Rh(001) on LaPO4(001) (monazite structure) by ML-r2SCAN+rVV10 with HSE06 band edges -> Schottky barrier Φn 3.69 eV
interface between Os(0001) and SnO2(100) by ML-r2SCAN+rVV10 with HSE06 band edges -> Schottky barrier Φn 0.17 eV
TiN(001) on MgWO4(010) (wolframite structure) by ML-r2SCAN+rVV10 with HSE06 band edges -> Schottky barrier Φn 0.25 eV
interface between In(101) and KBr(110) by ML-r2SCAN+rVV10 with HSE06 band edges -> Schottky barrier Φn 2.18 eV
Mo(110) on BeO(10−10) (wurtzite structure) by ML-r2SCAN+rVV10 with HSE06 band edges -> Schottky barrier Φn 5.09 eV
interface between Pt(001) and AlPO4(10−12) by ML-r2SCAN+rVV10 with HSE06 band edges -> Schottky barrier Φn 3.66 eV
interface between Cd(0001) and YPO4(100) by ML-r2SCAN+rVV10 with HSE06 band edges -> Schottky barrier Φn 3.16 eV
Pt(111) on K-ended KMgF3(001) (cubic perovskite structure) by ML-r2SCAN+rVV10 with HSE06 band edges -> Schottky barrier Φn 6.27 eV
interface between Rh(001) and SrSnO3(001) by ML-r2SCAN+rVV10 with HSE06 band edges -> Schottky barrier Φn 0.61 eV
interface between Cu(111) and SrMoO4(112) by ML-r2SCAN+rVV10 with HSE06 band edges -> Schottky barrier Φn 1.09 eV
Os(0001) on YAlO3(001) (orthorhombic perovskite structure) by ML-r2SCAN+rVV10 with HSE06 band edges -> Schottky barrier Φn 3.67 eV
Bi(0001) on La-ended La2SiO5(010) (X1 oxyorthosilicate structure) by ML-r2SCAN+rVV10 with HSE06 band edges -> Schottky barrier Φn 2.87 eV
interface between Cu(111) and Li2SiO3(100) by ML-r2SCAN+rVV10 with HSE06 band edges -> Schottky barrier Φn 3.61 eV
interface between Ir(001) and TeO2(100) by ML-r2SCAN+rVV10 with HSE06 band edges -> Schottky barrier Φn 2.35 eV
interface between Bi(0001) and InTaO4(010) by ML-r2SCAN+rVV10 with HSE06 band edges -> Schottky barrier Φn 2.14 eV
Mo(110) on WO3(001) (monoclinic tungsten trioxide structure) by ML-r2SCAN+rVV10 with HSE06 band edges -> Schottky barrier Φn 0.07 eV
K(110) on SrHfO3(001) (orthorhombic perovskite structure) by ML-r2SCAN+rVV10 with HSE06 band edges -> Schottky barrier Φn 1.01 eV
interface between Zn(0001) and SrO(110) by ML-r2SCAN+rVV10 with HSE06 band edges -> Schottky barrier Φn 1.46 eV
interface between Pb(001) and CeO2(110) by ML-r2SCAN+rVV10 with HSE06 band edges -> Schottky barrier Φn 0.94 eV
interface between Hf(0001) and HfSiO4(101) by ML-r2SCAN+rVV10 with HSE06 band edges -> Schottky barrier Φn 2.57 eV
Mo(110) on Na2O(111) (antifluorite structure) by ML-r2SCAN+rVV10 with HSE06 band edges -> Schottky barrier Φn 2.41 eV
interface between Os(0001) and BaWO4(001) by ML-r2SCAN+rVV10 with HSE06 band edges -> Schottky barrier Φn 2.21 eV
interface between La(111) and β-gallia-type Ga2O3(100) by ML-r2SCAN+rVV10 with HSE06 band edges -> Schottky barrier Φn -0.01 eV
interface between Sn(100) and B2O3(01−11) by ML-r2SCAN+rVV10 with HSE06 band edges -> Schottky barrier Φn 3.02 eV
interface between Ca(001) and MgTiO3(0001) by ML-r2SCAN+rVV10 with HSE06 band edges -> Schottky barrier Φn 0.45 eV
Pt(111) on Y2SiO5(−111) (X2 oxyorthosilicate structure) by ML-r2SCAN+rVV10 with HSE06 band edges -> Schottky barrier Φn 3.90 eV
interface between Nb(110) and Ca-terminated CaZrO3(010) by ML-r2SCAN+rVV10 with HSE06 band edges -> Schottky barrier Φn 1.01 eV
Ir(001) on YPO4(100) (zircon structure) by ML-r2SCAN+rVV10 with HSE06 band edges -> Schottky barrier Φn 4.26 eV
Ru(0001) on KCl(001) (rock salt structure) by ML-r2SCAN+rVV10 with HSE06 band edges -> Schottky barrier Φn 2.70 eV
K(110) on ZrO2(001) (baddeleyite structure) by ML-r2SCAN+rVV10 with HSE06 band edges -> Schottky barrier Φn 0.45 eV
interface between Zn(0001) and NaTaO3(120) by ML-r2SCAN+rVV10 with HSE06 band edges -> Schottky barrier Φn -0.02 eV
Bi(0001) on MgAl2O4(001) (spinel structure) by ML-r2SCAN+rVV10 with HSE06 band edges -> Schottky barrier Φn 3.47 eV